Estimates, from a fitted model

For each compound: ML-estimated fundamental gap [electron volts]; ML-estimated incompressibility [GPa]; ML-estimated Debye temperature [K]; ML-estimated heat of formation [eV atom⁻¹]; ML-estimated mean atomic volume [Å³]
Zn4TeSe2S: 2.45 67 270 -0.82 23.1
Rb6In4Sb4S19: 2.30 20 182 -0.81 28.8
N1.9C0.1: 7.01 4.6 146 0.45 16.57
Si0.9Sn0.1: 0.88 90 500 -0.01 21.2
CsCl0.95Br0.05: 7.93 18 169 -2.31 35.9
Cd0.15Ga0.85Sb0.8Te0.2: 0.82 54 238 -0.26 29.1
Al0.8In0.2CuS2: 2.84 90 346 -0.92 19.06
SrMgCuF6: 4.62 67 404 -3.31 13.38
KHo0.05Y0.95GeS4: 3.11 28 241 -1.48 25.2
Sr2YbBr7: 3.39 22 156 -2.32 33.7
Y2Te2Mo2O13: 3.46 64 325 -2.30 13.92
BaAg9P9S19 (Fm-3m): 2.50 30 198 -0.38 21.4
Te0.95As0.05: 0.37 23 150 0.02 33.3
Sn6Se3S5: 1.04 29 199 -0.49 25.1
Co0.25Cu1.75O (Pn-3m): 2.34 120 205 -0.66 12.51
Na1.5K0.5S (Fm-3m): 2.90 28 330 -1.29 24.7
Sr2V2(SbO5)3: 2.72 69 371 -2.26 14.11
TbCuBi5O10: 1.85 72 269 -1.62 15.25
W0.97Bi0.03O3: 2.67 110 376 -2.15 13.84
Zn4CdTe4O (Imm2): 1.50 56 214 -0.72 25.2
Al0.69Ga0.31As: 2.18 74 369 -0.54 22.6
Ag2S4SiZn0.95Sr0.05: 3.16 66 259 -0.66 20.8
Cs1.5KRb0.5AlF6: 9.58 34 268 -3.46 17.88
LaAl3Sr2O8: 6.09 110 484 -3.51 13.99